Output of a DFT surrogate for possibly hypothetical materials

Calculations on MoTc2Ge (molybdenum technetium germanide) [No. 131] with ML-r2SCAN meta-GGA yield a predicted bandgap of 0.00 eV. With ML-r2SCAN+U, we obtain for CsCuAlF6 (cesium copper aluminum fluoride) [No. 1] a mh* of 22.9 mₑ. With ML-r2SCAN+rVV10 with HSE06 band edges, we obtain for a Mo(110)/Mg-terminated KMgF3(001) (cubic perovskite type) stack an n-type SBH of 4.05 eV. Calculations on the (112) face of intermetallic HfPt2 [No. 139] with ML-r2SCAN meta-GGA yield a WF of 4.21 eV. With ML-r2SCAN+rVV10, we obtain for a Sr(111)/PbWO4(001) (scheelite type) stack (remark: this method failed a lab check) an interfacial cleavage energy of 1.54 J/m². With an ML model of the study of a defect (r2SCAN+rVV10, against HSE06's band edges, with one trapped carrier's self-interaction removed), we obtain for aluminum at an interstitial site in AgZnInSe3 (silver zinc indium selenide) [No. 8] (remark: further charges may be stable) a defect formation energy (DFE) with EF at the center of the band gap, under defect-favoring growth conditions of 2.54 eV. With ML-r2SCAN meta-GGA, we obtain for RbNd2NbO6 (rubidium neodymium niobium oxide) [No. 12] an ε(0) of 13.8. Calculations on amorphous Ge48Sb17S35 with ML-r2SCAN+D3 (remark: a learned potential made the glass) yield a formation energy per atom (ΔEf) of -0.06 eV atom⁻¹.